Machine-learning estimates, not calculations

## ZrW2(110) deposited on Pt3Si(10-1)
estimated r2SCAN+rVV10 results
work of separation: 5.52 J/m²

## Fm-3m RbF(100) on Pm-3m LaAlO3(110)
estimated r2SCAN+rVV10 results
work of separation: 0.54 J/m²

## PrCd(100) deposited on CaCd2Sb2(0001)
estimated r2SCAN+rVV10 results
remark: this method failed a lab check: work of separation
work of separation: 1.71 J/m²

## Be(10-11) deposited on YPd3(110)
estimated r2SCAN+rVV10 results
work of separation: 3.8 J/m²

## TiB2(0001) deposited on Ti2O(0001)
estimated r2SCAN+rVV10 results
work of separation: 8.88 J/m²

## ScB2(0001) deposited on Ir(111)
estimated r2SCAN+rVV10 results
work of separation: 5.42 J/m²

## CuAl2(211) deposited on CsPbCl3(100)
estimated r2SCAN+rVV10 results
remark: this method failed a lab check: work of separation
work of separation: 0.64 J/m²

## NiSi2(110) deposited on SrS(100)
estimated r2SCAN+rVV10 results
remark: this method failed a lab check: work of separation
work of separation: 0.53 J/m²

## LuIr2(100) deposited on Sr3As4(110)
estimated r2SCAN+rVV10 results
remark: this method failed a lab check: work of separation
work of separation: 2.36 J/m²

## P21/m MoTe2(001) on P63/mmc Sr(10-10)
estimated r2SCAN+rVV10 results
work of separation: 1.35 J/m²

## Ir2Si(100) deposited on MnAl(001)
estimated r2SCAN+rVV10 results
work of separation: 4.72 J/m²

## TiO(001) deposited on Dy(0001)
estimated r2SCAN+rVV10 results
work of separation: 2.92 J/m²

## monoclinic MoO2(010) deposited on Bi3Se4(0001)
estimated r2SCAN+rVV10 results
work of separation: 0.28 J/m²

## PtTe2(0001) deposited on Sc2O2S(0001)
estimated r2SCAN+rVV10 results
remark: this method failed a lab check: work of separation
work of separation: 0.28 J/m²

## LuRh2(100) deposited on SmRh(100)
estimated r2SCAN+rVV10 results
work of separation: 4.12 J/m²

## Al2O3(11−20) (corundum structure) covered by Hf(0001)
estimated r2SCAN+rVV10 results
remark: this method failed a lab check: a work of adhesion's change between two substrates
work of separation: 2.3 J/m²